According to ML-r2SCAN+rVV10 shifted to the HSE06 gap, Ba4Sb2SiS11 (Cmc21, #36) has a birefringence (λ = 589 nm) of 0.12. At the ML-r2SCAN+rVV10 shifted to the HSE06 gap level, Si4H8Cl3AsO (P-1) shows a birefringence (λ = 589 nm) of 0.07. At the ML-r2SCAN shifted to the HSE06 gap with spin–orbit coupling level, Ba3Pb9I8Br16O24 (Pmc21, #26) shows a birefringence (λ = 589 nm) of 0.3. According to ML-r2SCAN shifted to the HSE06 gap, Rb3AgCl4 (Pmn21, #31) has a birefringence (λ = 589 nm) of 0.010. At the ML-r2SCAN shifted to the HSE06 gap level, MnGeO4 (P42/m, #84) shows a birefringence (λ = 589 nm) of 0.16. According to ML-r2SCAN shifted to the HSE06 gap, BaSbF7 (P-1, #2) has a birefringence (λ = 589 nm) of 0.021. According to ML-r2SCAN shifted to the HSE06 gap, Ba2GaTaS6 (R-3m, #166) has a birefringence (λ = 589 nm) of 0.3. According to ML-r2SCAN+rVV10 shifted to the HSE06 gap, NaAgBaBr4 (Cc) has a birefringence (λ = 589 nm) of 0.04. At the ML-r2SCAN+rVV10 shifted to the HSE06 gap level, Na4Cd4As5P3 (P-1) shows a birefringence (λ = 589 nm) of 0.6. At the ML-r2SCAN shifted to the HSE06 gap level, K2H2S (C2/c, #15) shows a birefringence (λ = 589 nm) of 0.04. According to ML-r2SCAN shifted to the HSE06 gap, ScSbNbO6 (P42nm) has a birefringence (λ = 589 nm) of 0.4. At the ML-r2SCAN+rVV10 shifted to the HSE06 gap level, LaAsSe4 (P21/c, #14) shows a birefringence (λ = 589 nm) of 0.3.